Rough figures, taken from calculations and perturbed at random

InGaZnO4 [P2/m], Li on Zn's site next to interstitial H, an ordered alloy
functional: approximate hybrid DFT (HSE06)
binding energy (positive if they attract) (Li_Zn(-1) + H_i(+1) → Li_Zn–H_i(0)): 1.19 eV

4H-SiC, S–P complex (S_C–P_C)
functional: approximate hybrid DFT (HSE06)
binding energy (positive if they attract) (between neutral defects): 0.37 eV

monoclinic HfO₂ [P2₁/c, No. 14], F–Sn complex (Fᵢ–Sn_Hf)
functional: approximate hybrid DFT (HSE06)
remark: Sn_Hf–F_i can rearrange into a lower defect; the host may rearrange around F_i(0); F_i can rearrange into a lower defect
binding energy (positive if they attract) (Sn_Hf(0) + F_i(0) → Sn_Hf–F_i(0)): 0.21 eV

zinc-blende GaP [F-43m], Te on P's site next to interstitial H
functional: approximate hybrid DFT (HSE06)
binding energy (positive if they attract) (between neutral defects): 2.28 eV

c-Si, S–Ga complex (S_Si–Ga_Si)
functional: approximate hybrid DFT (HSE06)
binding energy (positive if they attract) (Fermi level at mid-gap): 1.44 eV

zinc-blende GaAs [F-43m], Sn on Ga's site next to a vacancy of As
functional: approximate hybrid DFT (HSE06)
remark: Sn_Ga–v_As can rearrange into a lower defect; v_As can rearrange into a lower defect
binding energy (positive if they attract) (Sn_Ga(+1) + v_As(+1) → Sn_Ga–v_As(+2)): 0.56 eV

MgO [Fm-3m], vacancy of Mg next to a vacancy of O
functional: approximate hybrid DFT (HSE06)
binding energy (positive if they attract) (between neutral defects): 6.98 eV

β-Ga₂O₃, Li–Al complex (Liᵢ–Al_Ga)
functional: approximate hybrid DFT (HSE06)
binding energy (positive if they attract) (Al_Ga(0) + Li_i(+1) → Al_Ga–Li_i(+1)): -0.4 eV

α-Al2O3 [R-3c], vacancy of Al next to interstitial H
functional: approximate hybrid DFT (HSE06)
remark: v_Al can rearrange into a lower defect
binding energy (positive if they attract) (between neutral defects): 6.53 eV

cubic Sc2O3 [Ia-3], N on O's site next to a vacancy of Sc
functional: approximate hybrid DFT (HSE06)
binding energy (positive if they attract) (Fermi level at mid-gap): 0.3 eV

cubic Y₂O₃, Si–N complex (Si_Y–N_O)
functional: approximate hybrid DFT (HSE06)
remark: some electrons of Si_Y(-2) may be the host's own
binding energy (positive if they attract) (Fermi level at the conduction band's bottom): 0.37 eV

ZB InP, vacancy–Be complex (V_P–Be_In)
functional: approximate hybrid DFT (HSE06)
binding energy (positive if they attract) (Fermi level at the conduction band's bottom): 0.39 eV

wurtzite ZnO [P6₃mc, No. 186], Zn–N complex (Znᵢ–N_O)
functional: approximate hybrid DFT (HSE06)
binding energy (positive if they attract) (N_O(-1) + Zn_i(+2) → N_O–Zn_i(+1)): 1.45 eV

wurtzite GaN [P63mc], Be on Ga's site next to Fe on Ga's site
functional: approximate hybrid DFT (HSE06)
binding energy (positive if they attract) (between neutral defects): 0.48 eV

ordered Hf₀.₅Zr₀.₅O₂ [Pc, No. 7], Y–F complex (Y_Hf–F_O), an ordered alloy
functional: approximate hybrid DFT (HSE06)
binding energy (positive if they attract) (F_O(-1) + Y_Hf(-1) → F_O–Y_Hf(-2)): 0.23 eV

rhombohedral LaAlO₃, H–N complex (Hᵢ–N_O)
functional: approximate hybrid DFT (HSE06)
binding energy (positive if they attract) (N_O(-1) + H_i(+1) → N_O–H_i(0)): 1.68 eV